Estimated by a model fitted to DFT

Pm-3m Ni3Si(111) on P42/mnm MoO2(100); ML-predicted r²SCAN+rVV10; work of interfacial separation 1.28 J/m2
Ag(110) (Fm-3m)/NiSb(0001) (P63/mmc); ML-predicted r²SCAN+rVV10; work of interfacial separation 2.34 J/m2
TiB2(10-11) (P6/mmm)/ScB12(110) (Fm-3m); ML-predicted r²SCAN+rVV10; work of interfacial separation 4.01 J/m2
Nb5Se4(100) (I4/m)/PdTe2(0001) (P-3m1); ML-predicted r²SCAN+rVV10; work of interfacial separation 0.41 J/m2
Fm-3m Pd(110) on Pm-3m Pd3Sn(111); ML-predicted r²SCAN+rVV10; work of interfacial separation 3.02 J/m2
VTc(100) (Pm-3m)/CaO(100) (Fm-3m); ML-predicted r²SCAN+rVV10 (remark: this method failed a lab check: work of separation); work of interfacial separation 1.52 J/m2
TbMg(100) (Pm-3m)/NbAu2(10-10) (P6/mmm); ML-predicted r²SCAN+rVV10; work of interfacial separation 3.62 J/m2
P63/mmc Ru(10-11) on Pmmn Cu3Al(001); ML-predicted r²SCAN+rVV10; work of interfacial separation 4.43 J/m2